Estimated by a model fitted to DFT

a film of orthorhombic Ba5Sb4(100) on cubic MgO(100) was studied in surrogate r2SCAN+rVV10, where its W_sep equals 0.4 J m-2.

Within surrogate r2SCAN+rVV10, P4/nmm InBi(001) on Pm-3m TlBr(100) (remark: this method failed a lab check: work of separation) is found to have a W_sep of 0.2 J m-2.

a film of cubic Cr(100) on hexagonal MoN(10-10) was studied in surrogate r2SCAN+rVV10, where its W_sep equals 3.7 J m-2.

Within surrogate r2SCAN+rVV10, a film of cubic Li(111) on cubic Al(100) is found to have a W_sep of 1.8 J m-2.

Within surrogate r2SCAN+rVV10, a film of TaN(11-20) (P-62m) on trigonal BaMg2Sb2(10-11) (remark: this method failed a lab check: work of separation) is found to have a W_sep of 1 J m-2.

a film of orthorhombic HfSi2(010) on trigonal Sb2Te(0001) was studied in surrogate r2SCAN+rVV10, where its W_sep equals 1.4 J m-2.

a film of cubic LaPb3(111) on trigonal HfTe2(0001) was studied in surrogate r2SCAN+rVV10, where its W_sep equals 0.6 J m-2.

a film of hexagonal Zr2InN(0001) on rhombohedral MnTiO3(0001) was studied in surrogate r2SCAN+rVV10 (remark: this method failed a lab check: work of separation), where its W_sep equals 2.9 J m-2.

a film of tetragonal FeNi(001) on orthorhombic Si2N2O(100) was studied in surrogate r2SCAN+rVV10 (remark: this method failed a lab check: work of separation), where its W_sep equals 2.7 J m-2.

a film of tetragonal Pd4Se(100) on monoclinic CuAl(001) was studied in surrogate r2SCAN+rVV10, where its W_sep equals 4.2 J m-2.

Within surrogate r2SCAN+rVV10, a film of tetragonal TiH2(101) on cubic NiAl(111) is found to have a W_sep of 2.7 J m-2.

Within surrogate r2SCAN+rVV10, a film of tetragonal NbP(101) on cubic Th(100) is found to have a W_sep of 3.4 J m-2.

Within surrogate r2SCAN+rVV10, Pm-3m ScAl3(110) on Pnnm OsSb2(010) (remark: this method failed a lab check: work of separation) is found to have a W_sep of 1.9 J m-2.

P42/nmc Nb4O5(201) on P63/mmc Zr(10-11) was studied in surrogate r2SCAN+rVV10, where its W_sep equals 3.2 J m-2.

Within surrogate r2SCAN+rVV10, a film of tetragonal MoSi2(101) on cubic Na(110) is found to have a W_sep of 1.5 J m-2.

a film of cubic PdGa(100) on tetragonal TaO2(110) was studied in surrogate r2SCAN+rVV10, where its W_sep equals 1.2 J m-2.

Within surrogate r2SCAN+rVV10, a film of cubic TaRuSb(110) on cubic Cs2ZrCl6(110) is found to have a W_sep of 0.5 J m-2.

a film of orthorhombic CrSBr(001) on tetragonal PtS(110) was studied in surrogate r2SCAN+rVV10, where its W_sep equals 0.3 J m-2.

a film of cubic LuRh2(111) on trigonal PbSb2O6(11-20) was studied in surrogate r2SCAN+rVV10 (remark: this method failed a lab check: work of separation), where its W_sep equals 4 J m-2.

Within surrogate r2SCAN+rVV10, a film of orthorhombic GeS(100) on tetragonal RbN3(001) is found to have a W_sep of 0.2 J m-2.

Within surrogate r2SCAN+rVV10, a film of cubic TiNiSn(100) on orthorhombic SrZrO3(010) is found to have a W_sep of 1.6 J m-2.

Within surrogate r2SCAN+rVV10, a film of cubic VIr3(100) on cubic Cu2O(110) (remark: this method failed a lab check: work of separation) is found to have a W_sep of 3.3 J m-2.

Pnma Nb2C(201) on Pnma SrCaGe(100) was studied in surrogate r2SCAN+rVV10 (remark: this method failed a lab check: work of separation), where its W_sep equals 1.6 J m-2.

a film of orthorhombic ThS2(001) on rhombohedral B(10-11) was studied in surrogate r2SCAN+rVV10, where its W_sep equals 1.9 J m-2.

Within surrogate r2SCAN+rVV10, a film of hexagonal NbSe2(0001) on hexagonal BeO(0001)B (remark: this method failed a lab check: work of separation) is found to have a W_sep of 0.5 J m-2.

Pm-3n V3Si(110) on Pbam Bi2Al4O9(100) was studied in surrogate r2SCAN+rVV10 (remark: this method failed a lab check: work of separation), where its W_sep equals 2.3 J m-2.

Within surrogate r2SCAN+rVV10, a film of tetragonal Pd4S(100) on tetragonal In(101) is found to have a W_sep of 2.9 J m-2.

Within surrogate r2SCAN+rVV10, a film of cubic HoTl(110) on orthorhombic CuTe(001) is found to have a W_sep of 1.2 J m-2.

Within surrogate r2SCAN+rVV10, P63/mmc Pt2Si3(0001) on Fm-3m Co2MnSi(110) is found to have a W_sep of 3 J m-2.

a film of orthorhombic CrB4(001) on hexagonal Ti2GaC(0001) was studied in surrogate r2SCAN+rVV10, where its W_sep equals 5.2 J m-2.

Within surrogate r2SCAN+rVV10, a film of trigonal PtSe2(0001) on rhombohedral AgInO2(01-12) (remark: this method failed a lab check: work of separation) is found to have a W_sep of 0.6 J m-2.

a film of hexagonal BaAgSb(10-12) on orthorhombic BaBr2(101) was studied in surrogate r2SCAN+rVV10, where its W_sep equals 0.7 J m-2.